Properties predicted by machine learning for materials that may not exist (not calculations).

Y2ZrAl9 in P4/mmm / ML-r2SCAN meta-GGA / unscreened plasma energy of free electrons: 5.32 eV
YNi7 in Pmna / ML-r2SCAN meta-GGA / unscreened plasma energy of free electrons: 4.07 eV